Estimates for ideal, clean interfaces

Q: What does surrogate r2SCAN+rVV10 give for Fe (111)/HoHg (111)?
A: The interfacial work of separation is 3.07 J/m2.

Q: What does surrogate r2SCAN+rVV10 give for Cu3Au (111)/MgBe2N2 (0001) (remark: this method failed a lab check: work of separation)?
A: The interfacial work of separation is 0.98 J/m2.